Estimates, from a fitted model

# ML-estimated C_44 [GPa]; ML-estimated T_m [K]; ML-estimated bulk modulus [GPa]; ML-estimated Debye characteristic temperature [K]; ML-estimated formation energy [eV/atom]
Cs0.08K0.92Br: 4.79, 960, 14.9, 160, -2.0
Hf0.9Y0.1O1.909 (Fm-3m, cubic): 65, 2600, 200, 450, -3.9
CeTa: 23.1, 1600, 72, 150, 0.02
OTi2: 119, 2300, 191, 630, -2.0
ScAlCo: 65, 1500, 106, 440, -0.52
Pd1.0125Mn0.2438Sn0.7312Se1.0125: 28.2, 1000, 85, 200, -0.52
Al0.8Fe5.056Co1.264W0.88: 118, 1500, 179, 410, -0.09
NiAgPd (Fm-3m, cubic): 71, 1300, 151, 280, 0.01
HfNbCr: 42.0, 2000, 157, 280, -0.06
F2: 1.66, 78, 4.01, 160, -0.22
Ba4Sb3Cl9O4: 13.4, 910, 26.9, 190, -2.3
BaFe2TeS2: 20.8, 1400, 37.0, 220, -1.1
KI0.98F0.02: 3.83, 930, 12.4, 130, -1.7
Ce3SiO8: 56, 2300, 183, 440, -3.6
Ti1.7Al0.3: 59, 1700, 104, 440, -0.15
HfZn: 77, 1600, 109, 280, -0.29
Nb0.24V0.76 (Im-3m, cubic): 34.8, 2000, 159, 330, -0.06
PdCuO2: 31.6, 1500, 156, 340, -0.74